Machine-learning estimates, not calculations

Formula & Space group & System & Theory & Remark & Result \\
\hline
monoclinic HfO2 & P21/c & N on O's site next to Sc on Hf's site & ML-predicted HSE06 hybrid DFT & shallow levels aren't counted & (+3/+2) triple donor level above the valence band 1.5 eV \\
alpha-Al$_{2}$O$_{3}$ & R$\bar{3}$c & complex of a copper interstitial and a carbon atom occupying an oxygen lattice site (Cu$_{\mathrm{i}}$–C$_{\mathrm{O}}$) & surrogate HSE06 hybrid DFT & - & binding energy of the complex (n-type limit, E$_{F}$ = E$_{c}$, energy released on pairing) 0.75 eV \\
h-BN & - & complex of a scandium atom occupying a boron lattice site and a beryllium atom occupying a boron lattice site (Sc$_{\mathrm{B}}$–Be$_{\mathrm{B}}$) & surrogate HSE06 hybrid DFT & shallow levels aren't counted & (0/-1) acceptor level below the conduction band 3.86 eV \\
diamond cubic Si & - & complex of an iron interstitial and a fluorine interstitial (Fe$_{\mathrm{i}}$–F$_{\mathrm{i}}$) & ML-predicted HSE06 hybrid DFT & - & binding energy of the complex (neutral defects, energy released on pairing) 1.26 eV \\